| crystal | space group | functional | result |
|---|---|---|---|
| La3Eu2Al3Cu2 | P-1 | ML-DFT (r2SCAN) | hyperbolic spectral bandwidth Δ(ħω) 0.000 eV |
| BaCaTe2 | Pmmn | ML-r2SCAN+rVV10 | electron DOS mass mde 0.68 mₑ |